ML estimates for possibly hypothetical materials (not calculations)

compound & space group & case & method & remark & result \\
\hline
(210)-oriented La$_3$GaSi$_2$ surface & Pnma & - & ML-r2SCAN & - & vacuum work function 3.1 eV \\
Zr$_2$ON$_2$ & I4/mmm & manganese incorporated on the zirconium sublattice & ML-r²SCAN with HSE06 band edges & further charges may be stable & (0/−1) thermodynamic transition level above the valence band edge 1.4 eV \\